Estimates, from a fitted model

For each compound: ML-estimated Debye temperature Θ_D [K]; ML-estimated bulk modulus K [GPa]; ML-estimated highest optical mode frequency [cm^-1]; ML-estimated linear thermal expansion coefficient [10⁻⁶/K]; ML-estimated total thermal conductivity [W/(m K)]
BCoLaN = 430 150 983 10 15.0
BaGe2B2O8 = 455 78 1128 9 3.42
VPTi (space group Im-3m) = 569 170 455 9 18.6
Y3Ga18Mo2 = 308 90 272 16 14.1
EuNi5Sb3 = 276 110 268 13 12.6
Sb0.25P0.75 = 269 38 426 9 6.6
NaSi2As2 = 286 39 489 15 5.1
Mg5SiTeSe6 = 245 46 453 11 1.20